Surrogate-model predictions

compound; functional; remark; work of separation W_sep [J m-2]
P-3m1 MgCl2(0001) on F-43m YPtSb(110); surrogate r2SCAN+rVV10; -; 0.3
P-62m TaN(10-11) on Pm-3m PrCd(100); surrogate r2SCAN+rVV10; -; 2.8
Pm-3m Ti3AlN(110) on C2/c Li3TaO4(001); surrogate r2SCAN+rVV10; this method failed a lab check: work of separation; 2.8
NiMnSb(111) grown on Bi2GeTe4(0001); surrogate r2SCAN+rVV10; this method failed a lab check: work of separation; 1.5
Yb(100) grown on KMgF3(110); surrogate r2SCAN+rVV10; this method failed a lab check: work of separation; 0.9
V5Si3(100) grown on ScPt(110); surrogate r2SCAN+rVV10; -; 3.4
Fddd SrN6(011) on I-42d ZnCN2(110); surrogate r2SCAN+rVV10; -; 0.5
Ti3Al(0001) grown on AuBr(001); surrogate r2SCAN+rVV10; this method failed a lab check: work of separation; 1.9
ScAlN2(100) [wurtzite (11-20)] grown on Ca2SnO4(010); surrogate r2SCAN+rVV10; -; 1.7
trigonal La2O3(01-11) grown on RbTmS2(0001); surrogate r2SCAN+rVV10; -; 0.3
BaGeF6(01-12) grown on cubic C(100); surrogate r2SCAN+rVV10; -; 0.7
LuMg(100) grown on RuB2(001); surrogate r2SCAN+rVV10; -; 3.9